Machine-learning estimates, not calculations

Q: What does ML-r2SCAN+rVV10 give for the hexagonal Zr (0001)/tetragonal AgAlS<sub>2</sub> (101) interface (remark: this method failed a lab check: work of separation)?
A: The work of separation is 2.53 J/m^2.